Throughout this document, values are a machine-learned model's estimates of what the named functional would produce, not calculations or measurements. Some random noise has been added.

Checked the ML-HSE binding energy (positive if they attract) (between neutral defects) for a Na–Te defect pair (Naᵢ–Te_{O}) in C-type Sc₂O₃ and got -0.24 eV.
Q: What is the ML-r²SCAN impurity-modified work of separation for Au(111) bonded to Ti-terminated TiB2(0001) with 1.3e15 atoms/cm² of B in between (remark: not checked against measurements)? A: 2.2 J/m².
Modelling a defect pair of a Nb interstitial and a Fe interstitial in h-BN with ML-HSE, one finds that the pairing energy (neutral defects, positive if bound) is 2.1 eV.
Based on ML-r2SCAN+rVV10, the separation energy per unit area (after relaxation, impurity kept on the side that minimizes the energy) for the Sn(100)/β-gallia-type Al2O3(100) junction incorporating H at an areal density of 9.2 nm^-2 (remark: this method failed a lab check: a work of adhesion's change between two substrates) is estimated at 0.3 J/m².
